Estimates, from a fitted model

# ML-estimated Debye temperature [kelvins]
Sr0.6La0.4GaAs2 is 264
Cs4Ce3IBr12O16 is 146
YbSbPd2 is 182
Mo3P4Tb2 is 417
ZrIrP (F-43m) is 361
EuFe6CuNi2Sb17 is 280
Yb2Au17 (R-3m) is 155
Ba2SeO is 189
Y1.25Gd3.75Ge3 is 263
CsC is 123
NdCd2 (P6/mmm) is 207
CoNiPdGe is 307
CsAgZnS2 is 187
KScI3Br is 127
Er2BaO2 is 212
CaPtMg is 244
GaSbN0.02O3.98 is 575
Eu0.75Ca0.25 is 128
Al0.06Ga0.94 is 284
CdH8C4F2O2 is 274
AlBa3Sb3 (Pnma) is 183
BaK2SiSe4 is 184
InB2Ir2 is 313
HfTi2S2 is 411
GaYBa is 191
Ni2Sn2Sb4Pd2Rh is 251
CeCu2.2Si1.97Ge0.03 is 375
GaPd3 is 304
praseodymium trihydride (PrH3) is 392
V0.75Ta0.25 is 302
Sc2Hf2Ge is 295
PrGa2Au4 is 194